## ZrNiSi2 in P4/nmm, neutral Si vacancy, Si-rich
ML-r2SCAN results
defect formation energy: 1.96 eV

## Ti2ZnMgO6(11-1) in C2/c, no. 15
ML-r2SCAN results
adsorption energy of NH3 by r2SCAN: -1.27 eV

## Nb2Ni3Ge3Rh2(20-1) in Cm, no. 8
ML-r2SCAN results
surface energy: 1.85 J/m2

## Al74Y22Co4 glass (at.%)
ML-r2SCAN results
remark: a learned potential made the glass
density: 3.80 g/cm³